According to ML-r²SCAN, CoPdAs4 [#14] has a phonon-limited resistivity at 300 K of 59 μΩ cm. According to ML-r²SCAN, Tb2Sb6F5 [#87] has a phonon-limited resistivity at 300 K of 65 μΩ cm.